Estimates from a network trained on simulations (not calculations).

| compound | symmetry | method | high-frequency dielectric constant ε∞ |
|---|---|---|---|
| triclinic ordered Hf₀.₃₇₅Zr₀.₃₇₅Ti₀.₂₅O₂ | P1̄ | ML-HSE06 hybrid DFT | 4.69 |